Estimated by a model fitted to DFT

ML-predicted r²SCAN+rVV10 predicts that Pm-3n V3Ge(111) on Cmce Ga(001) has a separation work of 3.5 J/m^2.
ML-predicted r²SCAN+rVV10 gives orthorhombic FeP2(101)/tetragonal KN3(112) a separation work of 0.49 J/m^2.
ML-predicted r²SCAN+rVV10 predicts that tetragonal Mo3B2(110)/Mn5Si3-type Ti5Si3(10-10) has a separation work of 5.6 J/m^2.
ML-predicted r²SCAN+rVV10 gives tetragonal Nb5Se4(110)/t-HfO2(001) (remark: this method failed a lab check: work of separation) a separation work of 1.13 J/m^2.
ML-predicted r²SCAN+rVV10 gives Mo2B(101) covered by Ir(001) (remark: this method has passed no lab check, and failed one on pairs that react) an ideal work of separation (W_sep) of 6.04 J/m^2.
ML-predicted r²SCAN+rVV10 predicts that body-centered cubic Li(111)/orthorhombic LaBO3(100) (remark: this method failed a lab check: work of separation) has a separation work of 1.28 J/m^2.
ML-predicted r²SCAN+rVV10 gives monoclinic CoGe(100)/trigonal PtSe2(0001) a separation work of 1 J/m^2.
ML-predicted r²SCAN+rVV10 gives Fm-3m Cu(100) on Pm-3m TbZn(100) a separation work of 3.34 J/m^2.